| Formula | Symmetry | System | Functional | Remark | Result |
|---|---|---|---|---|---|
| monoclinic ZnAuB4C16N16 | C2/m, monoclinic | Si dopant on a Zn site | ML-HSE06 | further charges may be stable | E(+/0) - E_VBM 2.24 eV |
| BeZr electrode on a-ZrO2, with 7 interfacial O atoms per nm² | - | - | ML-r²SCAN | a learned potential made the glass | unrelaxed work of separation 3.26 J m⁻² |
| orthorhombic CaF2 | - | Mg dopant on a Ca site, in the growth limit that most favours this defect | ML-r²SCAN with HSE06 band edges | further charges may be stable | formation energy with the Fermi level at midgap 0.67 eV |
| Cd3AsP | Pm-3m | - | ML-HSEsol | - | enthalpy of formation -0.04 eV/atom |
| K2NaVO4 | P21/m | - | ML-r²SCAN | without LO-TO splitting | highest-frequency Γ mode without LO–TO splitting 887 1/cm |
| 1L-MoSi2N4/1T-TaS2 interface | - | - | ML-r²SCAN+rVV10 | - | unrelaxed work of separation W_sep 0.31 J m⁻² |
| melt-quenched amorphous La0.55Sr0.25Si0.2O1.475 | - | - | ML-r²SCAN | a learned potential made the glass | predicted electronic band gap taking tail states into account 3.92 eV |
| amorphous Si66Al34 oxynitride with 31% N | - | - | ML-r²SCAN | a learned potential made the glass | DC dielectric constant 6.69 |
| La2NiGe2 | C2/m | - | ML-r²SCAN | - | compression modulus 73 GPa |
| monoclinic Mg(SeCN)2 | C2/c, monoclinic | - | ML-HSE06 | - | predicted bandgap 3.79 eV |
| orthorhombic PbO (100)/cubic SiGe (110) heterostructure | - | - | ML-r²SCAN+rVV10 with HSE06 band edges | - | VBO (PbO − SiGe) -0.95 eV |
| antiperovskite Ni3CuN | - | - | ML-r²SCAN | - | average linear thermal expansion coefficient at room temperature 10.4 10⁻⁶/K |
| melt-quenched amorphous Y0.24Si0.64H0.12 (2.300 g/cm3) | - | - | ML-r²SCAN+rVV10 | a learned potential made the glass | Young's modulus 94 GPa |
| Ta in the Ni matrix (T = 800 K) | - | - | ML-r²SCAN | - | free energy of solute segregation to grain boundaries -0.50 eV |
| monoclinic KYbAl2In6O14 | Cm, monoclinic | - | ML-HSE06 | - | predicted bandgap 3.62 eV |
| monoclinic K3SmB2Sb2S11 (011) | P2_1/c, monoclinic | from the bulk band edges | ML-HSE06 | 4f levels left out | E_vac − E_VBM 5.77 eV |
| monoclinic Ti19S20 | Cm, monoclinic | - | ML-r²SCAN, quasi-harmonic to first order | - | mean linear thermal expansion coefficient at room temperature from r2SCAN 10.0 10⁻⁶/K |
| P21/c NdS2(100) on I-42m Zr3GeO8(001) | - | - | ML-r²SCAN+rVV10 | this method failed a lab check | work of interfacial separation 1.16 J m⁻² |
| orthorhombic ClTe3 | Cmcm, orthorhombic | - | ML-r²SCAN+rVV10 | - | unscreened plasma frequency 6.22 eV |
| 1L-BiOI/AuAl2 (111) interface | - | - | ML-r²SCAN+rVV10 with HSE06 band edges | this method failed a lab check | electron Schottky barrier -0.55 eV |
| hexagonal Rb2NiSb4O12 | P6_3/m, hexagonal | - | ML-r²SCAN+rVV10 | - | predicted bandgap 2.15 eV |
| monoclinic Al3V6Bi5Pt10 | Pc, monoclinic | - | ML-r²SCAN | - | compression modulus 131 GPa |
| orthorhombic Ba3MgZn3 (010) | Cmcm, orthorhombic | - | ML-RPBE | - | DFT (RPBE) adsorption energy for H* -0.29 eV |
| ErS | Fm-3m | (100) surface | ML-r²SCAN+rVV10 | - | surface energy 0.87 J m⁻² |